Estimates, from a fitted model

Table. ML-estimated band-gap energy [eV].
Mn5PbS18Sb8 is 1.3
Ba2O2Sb2Se3 is 1.7
Si0.046Ge0.945Sn0.0083Al0.0007 is 0.71
GdNbO6Sr2 is 4.0
Ca3Ga2K4O20Zn12 is 3.4
Ag6AuO5V is 1.4
GaH6C2TeCl3 is 3.2
AgSe2Y is 1.9
CaYZnO4 is 4.3
Cs2Cd3Ge5O14 is 4.0
BaAg2Te4Si is 1.3
In0.6Ga0.4NO0.05 is 1.7
ORhScTe (P4/nmm, no. 129) is 0.42
Ge0.8Si0.2Se2 is 2.2
CsPbCl2.95Br0.05 is 3.0
InAg(TeO4)2 is 2.5